Learned estimates of DFT results for possibly hypothetical materials (not simulated directly)

When CuInAl4S8 (F-43m, No. 216) is calculated with ML-r2SCAN, the estimated band gap is 1.21 eV.

We ran ML-r2SCAN on Ru4CoAl5 (P4/m, No. 83) and found that its bulk modulus is 212 GPa.

We ran ML-r2SCAN with HSE06 band edges on C_{O} in SrMoO4 (I4_1/a, No. 88) (remark: further charges may be stable) and found that its transition level above valence band (+1/0) is 3.35 eV.

We ran ML-r2SCAN on the (015) face of Sc2AlSi2 (Immm, No. 71) and found that its work function is 3.98 eV.

When amorphous P33S67 is calculated with ML-r2SCAN+rVV10 (remark: a learned potential made the glass), the formation energy is -0.13 eV/atom.

When orthorhombic BiCrO3 (at 300 K) is calculated with ML-r2SCAN+U, the isotopically pure lattice thermal conductivity is 2.52 W/(m K).

When Ta(110)/1L GeS is calculated with ML-r2SCAN+rVV10, the unrelaxed work of separation is 5.05 J/m².

We ran ML-r2SCAN+U on AsOF3 (P2_12_12_1, No. 19) and found that its bulk modulus is 17.3 GPa.